Estimated by a model fitted to DFT

| Crystal | Functional | Remark | Work of separation W_sep [J m-2] |
|---|---|---|---|
| ScRh3(111) (Pm-3m)/LiRhO2(0001) (R-3m) | ML-estimated r2SCAN+rVV10 | this method failed a lab check: work of separation | 1.2 |
| diiridium phosphide (110) (Fm-3m)/silicon(100) (Fd-3m) | ML-estimated r2SCAN+rVV10 | this method failed a lab check: work of separation | 3.8 |
| Pt2Si3(10-10) (P6_3/mmc)/tetraindium triselenide (010) (Pnnm) | ML-estimated r2SCAN+rVV10 | this method failed a lab check: work of separation | 0.6 |
| C2/m Hf2Te(100) on R-3 BiI3(0001) | ML-estimated r2SCAN+rVV10 | this method failed a lab check: work of separation | 0.7 |
| R-3m NaInSe2(10-14) on Cmc21 Ag5SbS4(010) | ML-estimated r2SCAN+rVV10 | - | 0.5 |
| Hf5Te4(100) (I4/m)/palladium ditelluride (0001) (P-3m1) | ML-estimated r2SCAN+rVV10 | - | 0.7 |
| platinum diselenide (0001) (P-3m1)/TiTc(110) (Pm-3m) | ML-estimated r2SCAN+rVV10 | - | 2.2 |
| Nb3B2(100) (P4/mbm)/Ni3Sn4(001) (C2/m) | ML-estimated r2SCAN+rVV10 | - | 3.7 |
| Zr5Te4(110) (I4/m)/silicon disulfide (010) (Ibam) | ML-estimated r2SCAN+rVV10 | this method failed a lab check: work of separation | 0.4 |
| ScPt3(100) (Pm-3m)/TiTc(100) (Pm-3m) | ML-estimated r2SCAN+rVV10 | - | 4.6 |
| P63/mmc PtSb(10-10) on Fm-3m Na2Se(111) | ML-estimated r2SCAN+rVV10 | this method failed a lab check: work of separation | 0.4 |
| Pnma LaLuO3(100) on P4mm PbTiO3(100) | ML-estimated r2SCAN+rVV10 | - | 1.9 |
| palladium(110) (Fm-3m)/AgScO2(0001) (R-3m) | ML-estimated r2SCAN+rVV10 | this method failed a lab check: work of separation | 2.4 |
| nickel monosilicide (001) (Pnma)/calcium tungstate (001) (I4_1/a) | ML-estimated r2SCAN+rVV10 | this method failed a lab check: work of separation | 0.8 |
| Fm-3m LaSe(100) on P63/mmc Zr(0001) | ML-estimated r2SCAN+rVV10 | - | 1.8 |
| Nb4O5(101) (P4_2/nmc)/cobalt(10-10) (P6_3/mmc) | ML-estimated r2SCAN+rVV10 | - | 2.5 |
| I4/mmm SrGa4(101) on Pa-3 PdAs2(111) | ML-estimated r2SCAN+rVV10 | - | 2 |
| ZrW2(110) (Fd-3m)/TaMoN(001) (P4/nmm) | ML-estimated r2SCAN+rVV10 | - | 3.1 |
| tungsten(100) (Pm-3n)/germanium(111) (Fd-3m) | ML-estimated r2SCAN+rVV10 | this method failed a lab check: work of separation | 3.5 |
| ruthenium dioxide (101) (P4_2/mnm)/Mo2GaC(0001) (P6_3/mmc) | ML-estimated r2SCAN+rVV10 | - | 4.5 |
| P4/nmm Bi2OS2(001) on Fm-3m AgCl(110) | ML-estimated r2SCAN+rVV10 | - | 0.7 |
| Ir2Si(010) (Pnma)/LuRh2(110) (Fd-3m) | ML-estimated r2SCAN+rVV10 | - | 4.4 |
| barium calcium tungstate (112) (I4/m)/KErS2(10-14) (R-3m) | ML-estimated r2SCAN+rVV10 | - | 0.8 |
| HoTl(100) (Pm-3m)/SrTl(100) (Pm-3m) | ML-estimated r2SCAN+rVV10 | - | 1.9 |
| Ru5Si3(100) (Pbam)/silicon(100) (Fd-3m) | ML-estimated r2SCAN+rVV10 | this method failed a lab check: work of separation | 4.2 |
| BaNbO3(111) (Pm-3m)/CaPdF6(11-20) (R-3) | ML-estimated r2SCAN+rVV10 | this method failed a lab check: work of separation | 5.1 |
| ZrMo2(111) (Fd-3m)/niobium tetratelluride (111) (P4/mcc) | ML-estimated r2SCAN+rVV10 | - | 3.2 |
| protactinium nitride (111) (Fm-3m)/SrMg2Bi2(0001) (P-3m1) | ML-estimated r2SCAN+rVV10 | this method failed a lab check: work of separation | 1.6 |
| LaCd(100) (Pm-3m)/gallium arsenide (100) (F-43m) | ML-estimated r2SCAN+rVV10 | this method failed a lab check: work of separation | 3.3 |
| manganese(II) fluoride (101) (P4_2/mnm)/barium antimonate (11-20) (P-31m) | ML-estimated r2SCAN+rVV10 | - | 1 |
| I-42d AgInSe2(101) on F-43m YNiSb(110) | ML-estimated r2SCAN+rVV10 | - | 1.4 |
| tungsten diphosphide (111) (Cmc2_1)/copper(111) (Fm-3m) | ML-estimated r2SCAN+rVV10 | - | 2.6 |